Machine-learning estimates, not calculations

hexagonal Zr(10-11) on WC-type ZrTe(10-11) by ML-predicted r2SCAN+rVV10 -> interfacial work of separation 2.67 J m-2
tetragonal Pt2Si(112) on face-centered cubic Au(100) by ML-predicted r2SCAN+rVV10 -> interfacial work of separation 2.61 J m-2
Zr(0001) coating on CrB-structured TaB(101) by ML-predicted r2SCAN+rVV10 (remark: this method has passed no lab check, and failed one on pairs that react) -> interfacial work of separation 4.26 J m-2
hexagonal AlB2(0001) on TiSi2(111) (Fddd) by ML-predicted r2SCAN+rVV10 -> interfacial work of separation 1.91 J m-2
orthorhombic ZrGe2(021) on cubic BaSnO3(110) by ML-predicted r2SCAN+rVV10 (remark: this method failed a lab check: work of separation) -> interfacial work of separation 1.58 J m-2
monoclinic V2O5(001) on orthorhombic Bi2S3(100) by ML-predicted r2SCAN+rVV10 -> interfacial work of separation 0.25 J m-2
body-centered cubic Na(110) on hexagonal GaN(11-20) by ML-predicted r2SCAN+rVV10 (remark: this method failed a lab check: work of separation) -> interfacial work of separation 0.92 J m-2
M-GdNbO4(010) on trigonal Ge2Sb2Te5(0001) by ML-predicted r2SCAN+rVV10 -> interfacial work of separation 0.27 J m-2
Ru(0001) coating on Nb-terminated 211 MAX-structured Nb2AlC(0001) by ML-predicted r2SCAN+rVV10 (remark: this method has passed no lab check, and failed one on pairs that react) -> interfacial work of separation 5.87 J m-2
R-3m Y2C(10-14) on P63/mmc PtSb(10-10) by ML-predicted r2SCAN+rVV10 -> interfacial work of separation 2 J m-2
Pm-3m RuAl(110) on Pbcn AlTaO4(001) by ML-predicted r2SCAN+rVV10 (remark: this method failed a lab check: work of separation) -> interfacial work of separation 1.34 J m-2
cubic BaF2(111) on α-SrTa2O6(100) by ML-predicted r2SCAN+rVV10 -> interfacial work of separation 0.74 J m-2